Estimated by a model fitted to DFT

At the ML-predicted r2SCAN+rVV10 level, Cmme Pb2OClF(001) on I-42d ZnGeAs2(101) shows a work of separation of 0.54 J/m². According to ML-predicted r2SCAN+rVV10, Al₄C₃(0001) on AuBr(001) has a work of separation of 0.33 J/m². At the ML-predicted r2SCAN+rVV10 level, Ti(101̄0) on TaAs₂(201̄) shows a work of separation of 3.8 J/m². At the ML-predicted r2SCAN+rVV10 level, Rb₂HgO₂(001) on CoAl₂O₄(100) shows a work of separation of 0.97 J/m². At the ML-predicted r2SCAN+rVV10 level, Ir₂P(110) on Pt(110) shows a work of separation of 4.42 J/m². At the ML-predicted r2SCAN+rVV10 level, YZn(111) on BaMoO₃(111) shows a work of separation of 2.92 J/m². At the ML-predicted r2SCAN+rVV10 level, Re(101̄0) on HfSiS(001) shows a work of separation of 1.95 J/m². At the ML-predicted r2SCAN+rVV10 level, TbTe(100) on CuAl₂(110) shows a work of separation of 1.24 J/m². At the ML-predicted r2SCAN+rVV10 level, Cr₅B₃(001) on BeSe(110) (remark: this method failed a lab check: work of separation) shows a work of separation of 2.58 J/m². At the ML-predicted r2SCAN+rVV10 level, HfRu(110) on V₅Si₃(110) shows a work of separation of 4.42 J/m². According to ML-predicted r2SCAN+rVV10, Nb₂B₃(010) on PtIn₂(110) has a work of separation of 3.06 J/m². At the ML-predicted r2SCAN+rVV10 level, rhombohedral Al₂O₃(011̄2) on Ar(110) shows a work of separation of 0.16 J/m². According to ML-predicted r2SCAN+rVV10, Pd₂Si(0001) on Bi₂GeTe₄(0001) (remark: this method failed a lab check: work of separation) has a work of separation of 0.97 J/m². At the ML-predicted r2SCAN+rVV10 level, I4/mmm Gd2BiO2(101) on Fm-3m Ni(100) shows a work of separation of 2 J/m². At the ML-predicted r2SCAN+rVV10 level, the Ni(111)–NiSi₂(111) interface (remark: this method has passed no lab check, and failed one on pairs that react) shows a work of separation of 3.99 J/m². According to ML-predicted r2SCAN+rVV10, ZrRu(100) on AgI(100) (remark: this method failed a lab check: work of separation) has a work of separation of 1.95 J/m².